* palladium(II) selenide (110)/strontium telluride (100) interface: ML-r2SCAN+rVV10 (remark: this method failed a lab check) work of interfacial separation 0.6 J/m2
* chromium monosilicide deposited on diamond(110): ML-DFT-r2SCAN interfacial energy σ 4.0 J/m2
* Hf<sub>3</sub>AlN(001)/scandium oxysulfide (0001) stack: ML-r2SCAN+rVV10 with HSE06 band edges (remark: this method failed a lab check) n-type Schottky barrier height 0.4 eV
* Cu<sub>2</sub>Se<sub>4</sub>SnTl<sub>2</sub> (Fmm2): ML-r2SCAN+rVV10 B<sub>0</sub> 39 GPa
* amorphous Si<sub>0.79</sub>Sr<sub>0.15</sub>B<sub>0.06</sub>O<sub>x</sub>: ML-DFT-r2SCAN (remark: a learned potential made the glass) dielectric constant κ (static) 5.4
* AsS<sub>2</sub>Sn<sub>21</sub> (P31m), (21-30) facet: ML-DFT-r2SCAN surface energy σ 0.5 J/m2
* LaCu<sub>2</sub> deposited on 4H-SiC(0001): ML-r2SCAN with HSE06 band edges (remark: this method failed a lab check) n-type Schottky barrier height 1.2 eV
* K<sub>2</sub>LiNaO<sub>4</sub>Pb<sub>2</sub> (P2<sub>1</sub>2<sub>1</sub>2): ML-DFT-r2SCAN isotopically pure average lattice thermal conductivity at room temperature (r2SCAN, BTE) 1.2 W/(m K)